formula  space group  case  functional  E_vac − E_VBM [eV]
trigonal Y2SiBr2  P-3m1  (0001)-oriented surface  ML-r2SCAN meta-GGA  4.8